Estimates, from a fitted model

Columns: ML-estimated enthalpy of formation from the elements [eV atom⁻¹]; ML-estimated Debye temperature θ_D [K]; ML-estimated thermal conductivity [W/(cm K)]; ML-estimated highest Raman-active frequency [meV]; ML-estimated atomic volume Ω [Å^3]
Hf3 Mg1 = -0.03 252 0.167 31.3 22
Be1 I4 Sn1 = -0.54 120 0.0059 57.9 37
I1 O1 Yb1 = -2.8 186 0.0267 56.1 23
F1 Sn1 = -1.7 196 0.220 37.8 19.6
Li2 Mo1 S4 = -0.9 235 0.0270 66.7 22
Rb5O8 = -1.0 198 0.0108 124 21
Ge4 In2 Te7 = -0.25 183 0.0076 21.7 29
Na3GaB3N5 = -0.8 472 0.0411 218 12.3
LiAlH2CO5 = -2.1 549 0.0228 410 9.3
cubic As1 Ir1 Mn3 (Pm-3m) = -0.28 334 0.070 39.0 14.3
Ag2 O3 Ru1 = -0.66 243 0.0290 78.2 13.0
Ge1 Ta3 = -0.24 257 0.116 25.4 17.1
hexagonal H9 Na2 Re1 (P-62m) = -0.18 331 0.0239 249 9.9
Ir0.6365C0.0335Se2 = -0.36 255 0.0312 41.7 20
triclinic SiC₄Ag₈H₁₄S₂Br₆ (P-1) = -0.26 166 0.0052 320 15.9
K3Nd2B3O9 = -3.0 358 0.0182 155 14.0
Sr3CeMgAl6O15 = -3.4 510 0.0270 115 13.8
Co1 O13 Te2 Tm1 Zr2 = -2.4 470 0.0245 104 12.1
Br2 Cs1 = -1.4 99.5 0.00484 24.5 42
K1 Se4 Tc1 = -0.62 150 0.0128 40.4 28
Hf1 Ni5 = -0.38 379 0.196 40.4 12.3
Gd1 Li2 = 0.00 207 0.129 36.3 25
Pd3 Te4 = -0.37 207 0.191 23.0 23
orthorhombic Ga1 O3 Sc1 (Pnma) = -3.1 633 0.064 86.2 10.2
Cr1 Gd1 I6 = -1.0 128 0.0069 27.9 38
Cu4 In1 = -0.03 285 1.19 29.0 13.5
Ca1 F8 Li2 Ru1 = -3.0 396 0.0187 78.7 12.0
Pt1 Tm3 = -0.79 160 0.0282 19.8 25
La₁.₈Ce₀.₂C₂.₉₄₆ = -0.36 332 0.0269 152 17.2
C6Cl4Ge2 = -0.06 194 0.0339 174 21
Co3Al = -0.25 418 0.459 41.3 11.7
Cl4 Cr1 H8 I3 S2 = -0.56 162 0.0103 271 20